Estimates, from a fitted model

Columns: ML-estimated static permittivity; ML-estimated atomic volume [Å³/atom]; ML-estimated polycrystalline bulk modulus [gigapascals]
Sr2NiSi2O7 = 8.4, 13.62, 105
Cu4PtO6 = 10.1, 11.05, 135
Ga1.87Al0.13O3 = 11.1, 10.43, 186
CuH2S2O8 = 5.7, 11.09, 30.9
Bi2SbIO4 = 30.9, 19.60, 45.3
Pr3Ge2Br3O7 = 12.1, 17.70, 76
SrSi4IrO11 = 6.7, 13.20, 88
CEuO3 = 8.0, 13.01, 70
NbNdTiO6 = 34.7, 12.72, 139
V3FeO5 = 16.2, 10.40, 170
Ba2HoTa0.05Nb0.95Ce0.018O6.04 = 39.5, 15.01, 147
Nd2MnIrO6 = 18.8, 12.33, 163
Na2AlF5 = 5.7, 12.17, 45.7
SrHf0.83Ti0.17O3 = 37.7, 13.33, 158
Ca2CoGe2O7 = 12.4, 13.48, 94
CeGdO3 = 23.3, 15.15, 137
Mg0.97Cd0.03O = 10.4, 9.43, 160
SmYO3 = 20.9, 14.46, 150
Mn9Sb7.8As0.2Cl10O16 = 13.4, 18.22, 43.0
Si0.91Sc0.09O2 = 5.1, 13.19, 67
Pt0.25Cu0.75O = 10.8, 10.98, 132
Sr2PrVO6 = 18.4, 15.14, 97
Gd2MnNiTe6 (P2_1/c, No. 14) = 21.7, 26.9, 45.5
AgTa0.55Nb0.45O3 = 412, 12.18, 155